# Estimates from a network trained on simulations (not simulated directly)

Calculations on Ti4Nb2Zn3C3 (space group C2/c) with ML-r²SCAN yield an E_f of -0.63 eV/atom.